# A fitted model's guesses for real and hypothetical materials (not calculations)

* Be3Ir on amorphous SiO2: ML-DFT (r2SCAN) (remark: a learned potential made the glass) work of adhesion Wad for rigid separation 2.4 J/m²
* HfBa on amorphous SiO2: ML-DFT (r2SCAN) (remark: a learned potential made the glass) work of adhesion Wad for rigid separation 2.6 J/m²
* crystalline Cr3Cd/a-Al2O3 interface: ML-DFT (r2SCAN) (remark: a learned potential made the glass) work of adhesion Wad for rigid separation 1.8 J/m²
* AlAu/a-SiO2 interface: ML-DFT (r2SCAN) (remark: a learned potential made the glass) work of adhesion Wad for rigid separation 0.7 J/m²
* crystalline AlHf/a-HfO2 interface: ML-DFT (r2SCAN) (remark: a learned potential made the glass) work of adhesion Wad for rigid separation 3.2 J/m²
* crystalline Ti3TaC4/a-SiO2 interface: ML-DFT (r2SCAN) (remark: a learned potential made the glass) work of adhesion Wad for rigid separation 0.7 J/m²
* largely disordered LaW/a-ZrO2 interface: ML-DFT (r2SCAN) (remark: a learned potential made the glass) work of adhesion Wad for rigid separation 4.1 J/m²
* Tc3Nb/a-Al2O3 interface: ML-DFT (r2SCAN) (remark: a learned potential made the glass) work of adhesion Wad for rigid separation 2.4 J/m²
* Bi3Pt/a-HfO2 interface: ML-DFT (r2SCAN) (remark: a learned potential made the glass) work of adhesion Wad for rigid separation 0.2 J/m²
* crystalline Ti3ScC4 on amorphous ZrO2: ML-DFT (r2SCAN) (remark: a learned potential made the glass) work of adhesion Wad for rigid separation 4.3 J/m²
* crystalline Hf3TiC4/a-ZrO2 interface: ML-DFT (r2SCAN) (remark: a learned potential made the glass) work of adhesion Wad for rigid separation 2.1 J/m²
* largely disordered Ca3Ir on amorphous HfO2 with 7 O/nm² between them: ML-DFT (r2SCAN) (remark: a learned potential made the glass) work of adhesion Wad for rigid separation 3.1 J/m²